Machine-learning estimates, not calculations

At the estimated r2SCAN+rVV10 level, Pm-3m TbMg(111) on C2/m NbTe2(20-1) shows an interface separation energy of 1.94 J m-2.

At the estimated r2SCAN+rVV10 level, TiAl(101)/YF3(111) (remark: this method failed a lab check: a work of adhesion's change between two substrates) shows a work of interfacial separation per unit area of 0.76 J m-2.